Within ML-r2SCAN, Cu₂BTe₃ (Cmc2₁) is found to have an absorption of a small sphere in water (700 to 1350 nm) of 16 μm²/μm³.